Properties predicted by machine learning for real and hypothetical materials (not calculations):

formula  space group  method  electrical resistivity at 300 K [uOhm cm]
Mg5PdPt4Rh2  C2/m  ML-PBEsol  9.2
Nb5MoB12  R-3m  ML-r2SCAN  14.3
Mo4Zn2O  C2/m  ML-r2SCAN  41.6
Ru2MgGa  Fm-3m  ML-PBEsol  11.8
KAg₄S₃  P4/mmm  ML-PBEsol  71
Pr₃MgS  Pnma  ML-r2SCAN  139
PtLa₆Al₄  I4/mmm  ML-r2SCAN  139
La₂SnTe₇  Cmmm  ML-PBEsol  37.4
Y₃Zr₂Al₄  C2/m  ML-PBEsol  108
NbZnP  P6₃/mmc  ML-r2SCAN  37.2
YCr2N3  I4/mmm  ML-r2SCAN  68
Sc₄ZnS₂  Pnnm  ML-r2SCAN  87
DyGa₂  Fd-3m  ML-r2SCAN  36.0
Al₂₁BiRh₅  P6₃/mmc  ML-PBEsol with spin–orbit coupling  44.1
BaAs₇O₉  Pm  ML-PBEsol  79
VIr  Pmma  ML-PBEsol with spin–orbit coupling  36.0
Zn₂Cu₂PdRh  I4/mmm  ML-r2SCAN  4.7
FeAu3As  I4/mmm  ML-r2SCAN  30.5
Ta₂Cr₃Co₂W₂C₆  R3m  ML-r2SCAN  70
BaLaSn  I4/mmm  ML-r2SCAN  174
Hf₄FeN₂  Cmcm  ML-r2SCAN  50
HfTi₂C₃  P-3m1  ML-PBEsol with spin–orbit coupling  12.7
KNi5As3  Cmcm  ML-r2SCAN  53
SrRhGe₂  Cmcm  ML-r2SCAN  31.8
Zr₄CS₃  R-3m  ML-r2SCAN  47
TiGa₂Sn₂  Immm  ML-r2SCAN  32.0
VNi₄Ga  C2/m  ML-r2SCAN  28.9
Mg4NiRh  I422  ML-r2SCAN  11.6
In₂Ta₄N₅  P-6m2  ML-PBEsol  34.1
ZnIn₆NiAg₆Pt₄  C2/m  ML-r2SCAN  9.3
V₂PtN  Cm  ML-PBEsol  27.7
Mg₂Nd₂Si₃  Cmcm  ML-r2SCAN  58